Machine-learning estimates for materials that may not exist.

Compound; Symmetry; Method; Electronic permittivity
orthorhombic SrCa2PdO5; #71; ML-HSE06; 5.07